Approximate values: calculated results with some random noise added.

Q: What is the approximate r2SCAN energy of the highest saddle point for an impurity jump for Sn migration by the vacancy mechanism in InP (F-43m, zinc-blende, on In's site, paired with a vacancy of In, charge -2)? A: 1.96 eV.
Q: What is the approximate r²SCAN+rVV10 with HSE06 band edges valence-band offset (MoS₂ minus HgI₂) for a HgI₂/MoS₂ heterobilayer (remark: this method failed a lab check: barrier for holes)? A: -0.30 eV.
Density functional theory with approximate r2SCAN puts the average segregation energy per defect for a 2-fold supercell of the Σ5(310) grain boundary in molybdenum with oxygen replacing the host atom at the large-volume site at -1.7 eV.
Approximate HSE06 puts the impurity energy in bulk Si₀.₇₅Ge₀.₂₅ relative to bulk silicon for interstitial Br at the Si₀.₇₅Ge₀.₂₅/Si(110) interface (at a coverage of 1.19 × 10¹⁴ atoms cm⁻²) (remark: another sort of site lies lower; the alloy is an ordered stand-in) at about -0.07 eV.
Based on approximate HSE06, the migration barrier in all three dimensions for Nᵢ migration in InP (1+ charge state, unpaired electrons: 2) (remark: If the spin changes on the way, to 0 unpaired electrons, the barrier in r2SCAN could be as low as 1.08 eV; If the spin changes on the way, to 0 unpaired electrons, the barrier in HSE06 could be as low as 1.18 eV) is estimated at 1.26 eV.
According to approximate HSE06, the migration barrier in all three dimensions for migration of the Bi_Ge–Va_Ge pair in Ge (2- charge state, unpaired electrons: 1) (remark: At the lowest form or the saddle a carrier is only weakly bound, and spreads over much of the supercell; The program warned of excitonic_instability at the lowest form or on the highest hop, so an electronic state may not be the lowest) equals about 1.67 eV.
As for indium occupying Ge or Si lattice sites at the interface of Si₀.₇₅Ge₀.₂₅ on (110)-oriented silicon (at a coverage of 1.19 × 10¹⁴ atoms cm⁻²) (remark: the alloy is an ordered stand-in), the energy for Ge-site substitution in the Si₀.₇₅Ge₀.₂₅ interior with respect to the main interfacial site with approximate r2SCAN comes out at about 0.0 eV.
The ΔSBH for electrons that approximate HSE06 + SOC assigns to the phosphorus impurity occupying silicon site 8 in plane 4, surrounded by 4 Si, at an amorphous Ti₀.₅₀Si₀.₅₀ contact on silicon (wide sample 1) is -0.31 eV.
According to approximate r²SCAN+rVV10, the work of separation for Ni₂SbTe₂ (2L) (remark: this method failed a lab check: work of separation) equals about 0.85 J/m².
Approximate HSE06 conduction-band offset (Si₀.₇₅Ge₀.₂₅ minus Si) for the Si₀.₇₅Ge₀.₂₅/Si(001) heterointerface (remark: the alloy is an ordered stand-in): about -0.07 eV.
The entry for the interface of β-(Al₀.₃₇₅Ga₀.₆₂₅)₂O₃ with β-(Al₀.₆₂₅Ga₀.₃₇₅)₂O₃ (substrate: β-Al₁.₅Ga₀.₅O₃(−201)) (remark: this method failed a lab check: barrier for holes) records the approximate dielectric-dependent hybrid + SOC valence-band offset (β-Al₀.₇₅Ga₁.₂₅O₃ minus β-Al₁.₂₅Ga₀.₇₅O₃) as 0.0 eV.
